Estimates, from a fitted model

For each compound: ML-estimated band gap E_g [eV]; ML-estimated atomic volume Ω [Å³]; ML-estimated static dielectric constant; ML-estimated thermal conductivity k [W/(m K)]
Sr2As0.97P0.03O4 is 4.64 15.1 12.0 1.94
In2Ge2O0.25S6.75 is 2.87 24 9.6 1.40
K2NbAgSe4 (space group Fddd) is 2.14 30 8.6 0.78
Sr0.9988Eu0.0013H0.37F1.63 is 8.12 16.0 7.2 3.62
Na0.4Rb1.6Nb4Se4O19 is 3.54 15.3 28.8 1.41
Ba2Fe0.92Mg0.08BiS5 is 1.11 27 20.1 0.88
Hg3Li6O18Sn3W2 is 3.26 11.6 16.9 1.71
Ga2Se0.25Te2.75 is 1.15 31 13.0 1.59
Cl3Lu3O6W is 3.65 14.5 15.3 1.83
LaTlS2 (space group R-3m) is 2.48 29 20.9 1.26
ZrS0.9Se1.1 is 1.37 24 34.3 6.3
tellurium disulfide is 1.82 26 16.2 1.79
O8PbRu3 is 0.15 11.6 36.4 5.1
Ba3Dy2P4Se16 is 2.18 28 11.5 0.73
Cd0.4Zn0.6Ga2Se4 is 2.42 24 9.9 2.33
Pr0.9Dy0.1FeO3 is 2.06 12.0 27.8 4.23